Approximate values from a learned model for known or invented materials.

BrCuSeTe (space group #14) by ML-r2SCAN+rVV10 → mean electron mass 0.9 m_e
BaO6Pt2Sr (space group #14) by ML-DFT (r2SCAN) → mean electron mass 4 m_e
C5H5N9 (space group #2) by ML-r2SCAN+rVV10 → mean electron mass 7 m_e
O5PV (space group #5) by ML-DFT (r2SCAN) → mean electron mass 3 m_e
O7PrSe2Ta (space group #185) by ML-DFT (r2SCAN) → mean electron mass 2.0 m_e
ordered Zn0.5Cd0.5S (space group #115) by ML-r2SCAN+rVV10, without spin-orbit coupling, over all directions → mean electron mass 0.19 m_e
Br4RbTl3 (space group #65) by ML-r2SCAN+rVV10 → mean electron mass 0.4 m_e
As3Cs2Mn2O14Sb (space group #7) by ML-DFT (r2SCAN) → mean electron mass 2.2 m_e
Ca5Co3O16Si4 (space group #2) by ML-r2SCAN+U → mean electron mass 23 m_e
CoMnO6Y2 (space group #51) by ML-r2SCAN+U → mean electron mass 1.9 m_e
PaRb3S8Y3 (space group #166) by ML-r2SCAN+rVV10 → mean electron mass 0.8 m_e
O6Sc3Y (space group #206) by ML-DFT (r2SCAN) → mean electron mass 1.1 m_e
LaNaS4Si (space group #4) by ML-r2SCAN+rVV10 → mean electron mass 1.7 m_e
Sc5AsS6 (space group P-1) by ML-DFT (r2SCAN) → mean electron mass 0.5 m_e
AuCa8P5 (space group #82) by ML-DFT (r2SCAN) → mean electron mass 2.4 m_e
Li3Mg2O6U (space group #12) by ML-r2SCAN+U → mean electron mass 8 m_e
BaCa2F6 (space group #123) by ML-DFT (r2SCAN) → mean electron mass 0.6 m_e
Cu2InPSe4 (space group #121) by ML-DFT (r2SCAN) → mean electron mass 0.20 m_e
GeN3P (space group #4) by ML-DFT (r2SCAN) → mean electron mass 0.6 m_e
La5MgO16Re3 (space group #2) by ML-DFT (r2SCAN) → mean electron mass 10 m_e
Li2BaGeSSe3 (space group Cm) by ML-r2SCAN+rVV10 → mean electron mass 0.5 m_e
C6H6IN (space group #145) by ML-HSE06 with spin-orbit coupling where it matters, over all directions → mean electron mass 4 m_e
O3PbSn (space group #11) by ML-r2SCAN+rVV10 → mean electron mass 0.6 m_e
F6MgRbSc (space group #74) by ML-r2SCAN+U → mean electron mass 7 m_e
AgCrTiSe4 (space group Ima2) by ML-DFT (r2SCAN) → mean electron mass 0.9 m_e
C10H12ClNO3 (space group #4) by ML-r2SCAN+rVV10 → mean electron mass 7 m_e
C17H19ZnO2 (space group P-1) by ML-r2SCAN+rVV10 → mean electron mass 7 m_e
CaGaNO (space group #5) by ML-HSE06 with spin-orbit coupling where it matters, over all directions → mean electron mass 0.3 m_e
H23C16O6F3 (space group #14) by ML-r2SCAN+rVV10 → mean electron mass 12 m_e
Ba12Ge6N15Na3O6Sm2 (space group #2) by ML-HSE06 with spin-orbit coupling where it matters, over all directions → mean electron mass 0.5 m_e
C13H14Cl2Li2Cd (space group P1) by ML-r2SCAN+rVV10 → mean electron mass 2.7 m_e
K2PbSnBr6 (space group R3) by ML-r2SCAN+rVV10 → mean electron mass 0.8 m_e